Estimated by a model fitted to DFT

## gallium nitride (10−10)–cobalt(0001) interface
surrogate r²SCAN+rVV10 results
remark: this method failed its lab check
work of separation: 2.42 J/m²

## rhombohedral Ba3As2O8(0001) grown on hexagonal sodium arsenide (10-10)
surrogate r²SCAN+rVV10 results
work of separation: 0.6 J/m²

## orthorhombic silver copper sulfide (110) grown on tetragonal barium titanate (100)
surrogate r²SCAN+rVV10 results
work of separation: 0.87 J/m²

## cubic PdCu3(100) grown on hexagonal titanium(10-10)
surrogate r²SCAN+rVV10 results
work of separation: 4.22 J/m²

## Pm-3m LaPd3(111) on Pm-3m LaB6(111)
surrogate r²SCAN+rVV10 results
work of separation: 2.83 J/m²

## P6/mmm YB2(10-11) on F-43m CdTe(100)
surrogate r²SCAN+rVV10 results
remark: this method failed a lab check: work of separation
work of separation: 1.29 J/m²

## Co2Si-type dinickel germanide (101) grown on hexagonal AuSn(10-10)
surrogate r²SCAN+rVV10 results
work of separation: 1.94 J/m²

## rutile-type iridium oxide (100) grown on tetragonal MnIr(110)
surrogate r²SCAN+rVV10 results
work of separation: 3.86 J/m²

## body-centered cubic tantalum(110) grown on orthorhombic InGaN2(100) [wurtzite (11-20)]
surrogate r²SCAN+rVV10 results
remark: this method failed a lab check: work of separation
work of separation: 3.54 J/m²

## tantalum nitride (10-11) [P-6m2] grown on cubic ZrRh3(100)
surrogate r²SCAN+rVV10 results
work of separation: 4.89 J/m²

## sillenite-type Bi12GeO20(110) grown on rhombohedral KErTe2(10-11)
surrogate r²SCAN+rVV10 results
work of separation: 0.73 J/m²

## cubic vanadium nitride (100) grown on cubic barium zirconate (110)
surrogate r²SCAN+rVV10 results
remark: this method failed a lab check: work of separation
work of separation: 1.14 J/m²

## iridium monosilicide (011)–Cu3Au(111) interface
surrogate r²SCAN+rVV10 results
remark: this method has passed no lab check, and failed one on pairs that react
work of separation: 2.89 J/m²

## rhombohedral PdCoO2(01-15) grown on silica(001) [P41212]
surrogate r²SCAN+rVV10 results
remark: this method failed a lab check: work of separation
work of separation: 2.01 J/m²

## tetragonal pentaniobium trisilicide (110) grown on B2 NdHg(100)
surrogate r²SCAN+rVV10 results
work of separation: 2.99 J/m²

## half-Heusler niobium iron antimonide (110) grown on orthorhombic Rb2P3(111)
surrogate r²SCAN+rVV10 results
work of separation: 1.33 J/m²